Neural-network predictions (not simulated directly).

ML-HSE06+SOC run on junction between GaAs and In₀.₆₂₅Al₀.₁₂₅Ga₀.₂₅As₀.₃₇₅P₀.₆₂₅ on a (001) GaAs substrate finished: predicted energy gap of GaAs = 1.30 eV
ML-r²SCAN run on MgNbB₄ in Pmmm finished: real part ε1 of the complex permittivity for 633 nm light = 4.3
ML-r²SCAN run on Ca₃O₂(SbO₄) in Cmc2₁ finished: κ_min = 1.14 W/m·K
ML-r²SCAN run on YBiO₃ in R3c, at 300 K finished: isochoric volumetric heat capacity = 2.19 MJ/(m³ K)
ML-r2SCAN+rVV10 run on K₆CaS₄ in P6₃mc finished: vibrational Helmholtz free energy at 600 K = -180 meV atom⁻¹
ML-r²SCAN run on YSc₁₀Zn₂In₂ in R3̄m finished: ε″ (interband, 1.5 eV) = 24.8
ML-r²SCAN run on La₃CaN₅ in P6₃/mcm finished: real part ε1 of the complex permittivity for 633 nm light = 2.0
ML-r²SCAN run on SrPtSn₂Ge in I4mm finished: Debye-averaged speed of sound = 2.21 km/s
ML-HSE06 run on Si in P6₃/mmc, substitutional Ir impurity (Ir_Si) (remark: further charges may be stable) finished: (0/-1) level's depth below the conduction band minimum = 0.25 eV
ML-r²SCAN run on Y4Ti3SiO14 in R-3m finished: mean vibrational frequency = 374 cm-1
ML-r2SCAN+rVV10 run on P63/mmc Zn(0001) on P-6m2 WN(10-10) finished: minimum interfacial distance = 2.21 Å
ML-r2SCAN+rVV10 shifted to the HSE06 gap run on H₁₃C₆N₅ in Cc finished: direct absorption edge (α = 1 μm⁻¹) = 5.60 eV